Machine-learning estimates, not calculations

ML-r2SCAN+rVV10 run on Fm-3m Li2Te(110) on R3m BaTiO3(11-20) finished: work of separation per unit area = 0.82 J m⁻²
ML-r2SCAN+rVV10 run on Fd-3m YRh2(110) on Fm-3m VH2(110) finished: work of separation per unit area = 3.49 J m⁻²